According to ML-DFT-r2SCAN, monoclinic Tc6Bi7LaO24 in Cm has a valence-band hole effective mass of 4.2 m_0. At the ML-r²SCAN+rVV10 level, orthorhombic BiAlCs3Te3Se in Cmc21 shows a valence-band hole effective mass of 2.16 m_0. According to ML-r²SCAN+rVV10, triclinic C14H11ErN2O11 in P-1 has a valence-band hole effective mass of 14.6 m_0. At the ML-r²SCAN+U level, monoclinic MoGa2InO6 in C2/c shows a valence-band hole effective mass of 7.4 m_0.